Within ML-r2SCAN, Bi3W on amorphous HfSiO4 (remark: a learned potential made the glass) is found to have a unrelaxed work of separation of 0.1 J/m². Within ML-r2SCAN, the HfO₂/TiSc interface (remark: a learned potential made the glass) is found to have a unrelaxed work of separation of 4.3 J/m². the SiO₂/CaAl interface was studied in ML-r2SCAN (remark: a learned potential made the glass), where its unrelaxed work of separation equals 2.3 J/m². Ru3Zr on amorphous HfO2 with 7 O/nm² between them was studied in ML-r2SCAN (remark: a learned potential made the glass), where its unrelaxed work of separation equals 3.5 J/m². Within ML-r2SCAN, crystalline Sc on amorphous Al2O3 (remark: a learned potential made the glass) is found to have a unrelaxed work of separation of 4.7 J/m². Within ML-r2SCAN, crystalline RuLaN2 on amorphous ZrO2 with 2 O/nm² between them (remark: a learned potential made the glass) is found to have a unrelaxed work of separation of 3.4 J/m². the SiO₂/SiSn interface was studied in ML-r2SCAN (remark: a learned potential made the glass), where its unrelaxed work of separation equals 0.3 J/m². Within ML-r2SCAN, TaSc on amorphous SiO2 (remark: a learned potential made the glass) is found to have a unrelaxed work of separation of 3.5 J/m².